A fitted model's guesses for real and hypothetical materials (not first-principles results):

ML-r2SCAN with HSE06 band edges run on HfC on 3C-SiC(110) (remark: this method failed a lab check) finished: electron injection barrier = 0.37 eV
ML-r2SCAN with HSE06 band edges run on V3Sn/Ge(100) contact (remark: this method failed a lab check) finished: electron injection barrier = 0.58 eV
ML-r2SCAN with HSE06 band edges run on Yb3Si5/AlGaN2(000-1) contact (remark: this method failed a lab check) finished: electron injection barrier = 1.81 eV
ML-r2SCAN with HSE06 band edges run on ZrPd3/InAlAs2(001) contact (remark: this method failed a lab check) finished: electron injection barrier = 0.62 eV
ML-r2SCAN with HSE06 band edges run on Pt3Si/6H-SiC(000-1) contact (remark: this method failed a lab check) finished: electron injection barrier = 0.87 eV
ML-r2SCAN with HSE06 band edges run on Mo2S3/Ga2AsP(001) contact (remark: this method failed a lab check) finished: electron injection barrier = 1.19 eV
ML-r2SCAN with HSE06 band edges run on Ti2N/GaN(000-1) contact (remark: this method failed a lab check) finished: electron injection barrier = 0.76 eV
ML-r2SCAN with HSE06 band edges run on PtZn/AlP(001) contact (remark: this method failed a lab check) finished: electron injection barrier = 0.77 eV
ML-r2SCAN with HSE06 band edges run on ZrNi2Ga/c-BN(110) contact (remark: this method failed a lab check) finished: electron injection barrier = 2.83 eV
ML-r2SCAN with HSE06 band edges run on YCu2/diamond(100) contact (remark: this method failed a lab check) finished: electron injection barrier = 4.33 eV
ML-r2SCAN with HSE06 band edges run on Nb4N5 on InAlAs2(110) (remark: this method failed a lab check) finished: electron injection barrier = 0.61 eV
ML-r2SCAN with HSE06 band edges run on Mo5Si3/AlN(0001) contact (remark: this method failed a lab check) finished: electron injection barrier = 2.44 eV